Q: What does ML-r2SCAN+D4 give for KGd2H2S2 (R-3m)?
A: The shear modulus is 34.1 GPa.

Q: What does ML-HSE06+SOC give for the In0.5Ga0.5As0.9375Sb0.0625/Al0.75In0.25As heterojunction grown on InP(001) (remark: this method failed a lab check)?
A: The hole barrier from the first layer into the second is 0.41 eV.

Task: estimate the ML-HSE06+SOC result for the Zn0.375Cd0.625S0.1875Se0.8125/Zn0.1875Cd0.8125Se0.9375Te0.0625 heterojunction grown on CdS0.5625Te0.4375(110) (remark: this method failed a lab check).
Answer: hole barrier from the first layer into the second -0.07 eV

Task: estimate the ML-HSE06 result for the Zr_{Ho} defect in CsHoZnTe3 (Cmcm, orthorhombic) (remark: further charges may be stable; 4f levels left out).
Answer: transition level above valence band (+1/0) 1.15 eV

Q: What does ML-r2SCAN give for Si and Al on each other's sites in Li5Al5Si6 (Ibam) (charge: 0)?
A: The energy to exchange two nearby atoms is 0.50 eV.

Q: What does ML-r2SCAN give for Ca3Be3GeSe2S5 (Pmn21, orthorhombic) (remark: without LO-TO splitting)?
A: The highest zone-center phonon is 616 cm⁻¹.

Q: What does ML-r2SCAN give for ScZr3 (Cmmm, orthorhombic)?
A: The formation energy is 0.05 eV per atom.

Task: estimate the ML model of an optimally tuned hybrid with spin-orbit coupling result for Li2HfWN4 (Pc, monoclinic).
Answer: estimated band gap 3.40 eV

Task: estimate the ML-r2SCAN result for the V_{Si}× defect in gadolinium pyrosilicate (P63, hexagonal) (under silicon-rich conditions).
Answer: formation energy 12.75 eV

Q: What does ML-HSE06 give for Ca2AlTaN4 (I-4, tetragonal)?
A: The static dielectric constant is 12.0.

Task: estimate the ML-r2SCAN result for ZnBaPbO4 (P2/m, monoclinic).
Answer: electron effective mass 0.34 electron masses

Task: estimate the ML-r2SCAN result for the largely disordered NiTa/a-Al2O3 interface (remark: a learned potential made the glass).
Answer: unrelaxed work of separation 3.26 J/m²